Estimates only: a machine-learned model predicted what each named method would give, and no value below is a calculation or measurement. Some random noise has been added.

This section concerns a complex of an interstitial Ti atom and a single Pt interstitial at nearest-neighbour separation in LaAlO3 (R-3c), whose neutral complex binding energy in estimated HSE06 is 1.4 eV.
With the estimated HSE06 functional, the association energy (energy released on pairing, with all species neutral) for a pair of adjacent defects in Sc2O3 (Ia-3) comprising Bi at a site normally held by O and Mg on the Sc sublattice works out to about 1.95 eV.
Our estimated r2SCAN estimate of the energy of segregation (dopant at the optimal interface site minus dopant in the semiconductor) for Zn occupying one Si site at the interface that Si(001) forms with Ta2C (relaxed from COD 8101059) (remark: an idealized interface) is -1.8 eV.
The estimated HSE06 data give the binding energy for a single Hf adatom and one S atom in place of a host Se atom in adjacent positions in the monolayer WSe2 lattice (remark: all defects neutral) as -0.17 eV.
Note that the estimated r2SCAN+rVV10 separation energy per unit area (after relaxation, impurity kept on the side that minimizes the energy) for a layer of TiN(001) on a substrate of Hf-ended SrHfO3(101) (orthorhombic perovskite structure) with an amount of C equivalent to 0.38 ML sandwiched between them (remark: this method failed a lab check: a work of adhesion's change between two substrates) is 0.6 J/m².
